The numbers that follow are not calculations or measurements: all are machine-learned estimates of what the specified method would give. Some random noise has been added.

The predicted best-site segregation energy for the Ag_i defect where PdGe meets Si(001) (remark: an idealized interface), using ML-estimated r2SCAN, is -2.3 eV.
The ML-estimated r2SCAN number for the dopant segregation energy of a single B atom replacing Ge sitting between the TaGe2 (CrSi2 type) film and the Ge(110) surface (remark: an idealized interface) is -0.2 eV.
The predicted attachment energy (one extra neutral interstitial joining a neutral cluster, positive if bound) for the defect in germanium made by adding interstitial Na to a dopant-vacancy complex of composition Si2V, using ML-estimated HSE06, is 1.6 eV.
ML-estimated r2SCAN+rVV10 puts the interfacial work of separation (both surfaces relaxed, impurity retained by the one that binds it more strongly) for the Nb(110)/Ti2N(111) (anti-rutile structure) boundary decorated with 0.62 ML of H (remark: this method has passed no lab check, and failed one on pairs that react) at about 3.1 J/m2.
For the first-neighbour pair formed by Zn on the Ge sublattice and a substitutional Nb atom in germanium, we find the ML-estimated HSE06 pair binding energy (neutral charge states, negative if unbound) to be 1.08 eV.
The ML-estimated HSE06 number for the defect-pair binding energy (all species neutral, positive for attraction) of Mn at an interstitial site paired with one As atom in place of a host O atom at nearest-neighbour distance in monoclinic HfO2 is 3.34 eV.
For reference, the ML-estimated r2SCAN energy of segregation (dopant at the optimal interface site minus dopant in the semiconductor) for the Ge_Si substitutional defect where ErSi (CrB type) meets Si(110) (remark: an idealized interface) is about -0.1 eV.
Estimated neutral binding energy (referenced to the two isolated neutral defects, positive if pairing is favoured) for a pair of adjacent defects in silicon comprising one Fe atom in an interstitial position and an interstitial Fe atom (ML-estimated HSE06): 1.2 eV.
The ML-estimated HSE06 data give the pairwise binding energy for an interstitial Hf atom with Au at an interstitial site as its nearest neighbour in SrTiO3 (remark: all defects neutral) as 1.0 eV.
In the ML-estimated HSE06 description of one Ti atom in an interstitial position and one Br atom in place of a host S atom side by side in zinc-blende ZnS, the complex binding energy (sum of the two neutral formation energies minus that of the neutral pair) is about 0.2 eV.
